Estimated by a model fitted to DFT

compound & theory & remark & W_sep [J/m^2] \\
\hline
CuAu(101) [P4/mmm] on a Ti8C5(01-12) [R-3m] substrate & surrogate r2SCAN+rVV10 & - & 2.76 \\
ZrTe3(10-1) [P21/m] on an YScO3(100) [Pnma] substrate & surrogate r2SCAN+rVV10 & this method failed a lab check: work of separation & 0.93 \\
LiPd(10-10) [P-6m2] on a RbTmS2(0001) [R-3m] substrate & surrogate r2SCAN+rVV10 & this method failed a lab check: work of separation & 0.38 \\
ZnTe(111)A [F-43m] on a BN(111)A [F-43m] substrate & surrogate r2SCAN+rVV10 & - & 1.28 \\
NbGe2(0001) [P6222] on a CdS(0001)A [P63mc] substrate & surrogate r2SCAN+rVV10 & this method failed a lab check: work of separation & 1.22 \\
HgIn(01-12) [R-3m] on a TaSb2(20-1) [C2/m] substrate & surrogate r2SCAN+rVV10 & - & 1.15 \\
LaAlO3(10−10)/Mg(0001) interface & surrogate r2SCAN+rVV10 & this method failed a lab check: a work of adhesion's change between two substrates & 0.93 \\
TiSi2(010) [Cmcm] on a Sr3Ti2O7(001) [I4/mmm] substrate & surrogate r2SCAN+rVV10 & this method failed a lab check: work of separation & 1.24 \\
V2O5(001) [P21/m] on a KAuO2(011) [Pmmm] substrate & surrogate r2SCAN+rVV10 & - & 0.52 \\
P21/c Pt5Se4(001) on P4/nmm BaHI(001) & surrogate r2SCAN+rVV10 & this method failed a lab check: work of separation & 0.35 \\
Al(110) [Fm-3m] on a Mo2GaC(10-12) [P63/mmc] substrate & surrogate r2SCAN+rVV10 & - & 2.85 \\
I4/mmm MoSi2(101) on P63/mmc CuS(0001) & surrogate r2SCAN+rVV10 & - & 1.94 \\